Properties predicted by machine learning

| crystal | space group | method | result |
|---|---|---|---|
| Ga2In2CdMgCl12 | Pna21, No. 33 | ML-HSE | predicted band gap 4.2 eV |
| Cs2CeP2S7 | C2 | ML-r²SCAN | electronic dielectric permittivity εel (r2SCAN meta-GGA) 4.1 |